Estimates from a network trained on simulations for possibly hypothetical materials (not first-principles results).

orthorhombic Sr3Ru2O7 (space group Pmmn) | ML-PBEsol+U (remark: without LO-TO splitting) | maximum zone-center phonon frequency (no LO-TO splitting) 692 1/cm
amorphous AgTeSe (atomic ratio Ag:Te:Se = 5:33:62) | ML-r²SCAN+rVV10 (remark: a learned potential made the glass) | Young's modulus of elasticity 18 GPa
SrxCa1−xHfO3 (x = 0.5)/LaScxLu1−xO3 (x = 0.75) on a (001) SrTiO3 substrate | an ML model of a dielectric-dependent hybrid with spin–orbit coupling (remark: this method failed a lab check) | valence band offset Ev(Sr0.5Ca0.5HfO3) − Ev(LaSc0.75Lu0.25O3) -0.8 eV
MgHf4Co5 (space group P4/mmm) | ML-r²SCAN | bare plasma frequency ωpl 3.3 eV
amorphous Fe29Co29Ga30Ge12 | ML-r²SCAN (remark: a learned potential made the glass; the modulus is about 15% above a fully relaxed glass's) | Young's modulus of elasticity 119 GPa
In5AsP4 (space group Cmc21) | ML-r²SCAN+rVV10 | me* 0.08 mₑ
Pnma MoO3(100) on I4/mcm RbN3(112) | ML-r²SCAN+rVV10 with HSE06 band edges | valence band offset Ev(MoO3) − Ev(RbN3) -2.4 eV
orthorhombic HfPd4Pt3 (space group Immm) | ML-r²SCAN | formation energy per atom -0.6 eV atom⁻¹
Be(0001)/AlPO4(10−12) | ML-r²SCAN+rVV10 with HSE06 band edges | ΦBn 3.1 eV
film of Mn5Ge3(0001) on Zr2N2S(0001) | ML-r²SCAN+rVV10 with HSE06 band edges (remark: this method failed a lab check) | ΦBn -0.1 eV
orthorhombic Zr5TaRu6 (space group Immm), (1 3 0) face | ML-r²SCAN | surface energy per unit area 2.4 J m⁻²
monoclinic FeAl7Nb8O32 (space group Pm) | ML-r²SCAN | predicted bandgap energy 2.1 eV
monoclinic Sr3As14 (space group P2_1/c), strontium-site vacancy (V_Sr), in the growth that favours it most | ML-r²SCAN+rVV10 with HSE06 band edges (remark: further charges may be stable) | E_form (EF at midgap) 1.4 eV
Ir(001)/Nb2O5(100) | ML-r²SCAN+rVV10 with HSE06 band edges | ΦBn 0.9 eV
Ba2CaUO6 (space group P21/c), Nb on U's site | ML-r²SCAN with HSE06 band edges (remark: further charges may be stable) | (0/−) defect level above the top of the valence band 1.2 eV
film of PbTi3O7(001) on GaP(111)A, coincidence cell 3 | ML-r²SCAN+rVV10 with HSE06 band edges | valence band offset Ev(PbTi3O7) − Ev(GaP) -1.8 eV
orthorhombic Nd3InO6 (space group Cmc2_1) | ML-HSE | clamped-ion dielectric permittivity ε(∞) 4.0
triclinic AcSb7O19 (space group P1), temperature: 300 | ML-r²SCAN | directionally averaged lattice thermal conductivity κl at 300 K for a monoisotopic composition (Peierls–Boltzmann equation, r2SCAN) 7 W/m-K
InAs1−xPx (x = 0.6875)/AlAs1−xSbx (x = 0.375) on a (110) In0.75Al0.25As substrate | ML-HSE06 with spin–orbit coupling (remark: this method failed a lab check) | valence band offset Ev(InAs0.3125P0.6875) − Ev(AlAs0.625Sb0.375) -0.2 eV
tetragonal Sr2SnO4 (space group I4/mmm), potassium incorporated on the strontium sublattice (K_Sr) | ML-r²SCAN with HSE06 band edges (remark: further charges may be stable) | (0/−) defect level above the top of the valence band 1.1 eV
monolayer Bi2Se3 on Rh(100) | ML-r²SCAN+rVV10 with HSE06 band edges (remark: this method failed a lab check) | ΦBn -0.5 eV
monoclinic HfMg3Si2O9 (space group Pm) | ML-HSE | clamped-ion dielectric permittivity ε(∞) 2.8
tetragonal WCr2Ga (space group P4/mmm), (0 0 1) face | ML-r²SCAN | workfunction 4.2 eV
Sn in hcp Co at 400 K | ML-r²SCAN | ΔG_seg (bulk → GB) -0.6 eV
Al4C2SeS (space group I-4), Sn on Al's site | ML-r²SCAN with HSE06 band edges (remark: further charges may be stable) | (0/−) defect level above the top of the valence band 2.4 eV
rhombohedral Pt3GaO8 (space group R-3m) | ML-r²SCAN+rVV10 | formation energy per atom -0.8 eV atom⁻¹
tetragonal USbP (space group P4/nmm) | ML-r²SCAN | bare plasma frequency ωpl 2.4 eV
amorphous Si–Ca–O (28.1 at.% Si, 7.9 at.% Ca and 64 at.% O) | ML-r²SCAN+rVV10 (remark: a learned potential made the glass) | material density 2.5 g cm⁻³
tetragonal La4Nb9Zn3Pt48 (space group P4/mmm) | ML-r²SCAN | formation energy per atom -0.7 eV atom⁻¹
amorphous Si–Ta–Y–O–N (20.8 at.% Si, 10.4 at.% Ta, 1.3 at.% Y, 63.5 at.% O and 4.1 at.% N) | an ML model of a learned potential | mass density ρm 4.0 g cm⁻³
PdBi2–PdS2 monolayer interface | ML-r²SCAN+rVV10 | unrelaxed separation energy per unit area 0.4 J m⁻²
triclinic MnSc2(PO4)2 (space group P1), one scandium and one manganese atom with their lattice sites swapped, charge: 0 | ML-r²SCAN+U | defect formation energy E_form of a closely spaced antisite pair 0.3 eV